Learned estimates of DFT results for materials that may not exist (not simulated directly).

When PtSbBi (space group R3m, #160) is calculated with ML-r2SCAN, the reflectance at the local minimum of the reflection spectrum is 57.9 %.
When YScTiNi3 (space group C2, #5) is calculated with ML-r2SCAN, the reflectance at the local minimum of the reflection spectrum is 49.0 %.
When Y3Rh3Al2Sn (space group Amm2) is calculated with ML-r2SCAN, the reflectance at the local minimum of the reflection spectrum is 45.4 %.
We ran ML-r2SCAN on Ho6Ru2Sb (space group P3m1) and found that its reflectance at the local minimum of the reflection spectrum is 47.4 %.
We ran ML-r2SCAN on Y2CoZn (space group Cmcm, #63) and found that its reflectance at the local minimum of the reflection spectrum is 46.2 %.
When Ca2PdSi (space group Fm-3m, #225) is calculated with ML-r2SCAN, the reflectance at the local minimum of the reflection spectrum is 36.8 %.
When LaMn (space group R-3m, #166) is calculated with ML-r2SCAN+rVV10, the reflectance at the local minimum of the reflection spectrum is 54.0 %.
When EuPt2Si2 (space group I4/mmm, #139) is calculated with ML-r2SCAN, the reflectance at the local minimum of the reflection spectrum is 30.9 %.
We ran ML-r2SCAN on Au2NiGeZn6 (space group R-3m, #166) and found that its reflectance at the local minimum of the reflection spectrum is 59.0 %.
When Sc11Cu4Bi9Se4O13 (space group R-3m, #166) is calculated with ML-r2SCAN+rVV10, the reflectance at the local minimum of the reflection spectrum is 28.9 %.
When NaCe2Bi8Sb5 (space group P4/mmm, #123) is calculated with ML-r2SCAN+rVV10, the reflectance at the local minimum of the reflection spectrum is 65.6 %.
We ran ML-r2SCAN on La6Ir2TaAu3 (space group C2/m) and found that its reflectance at the local minimum of the reflection spectrum is 36.9 %.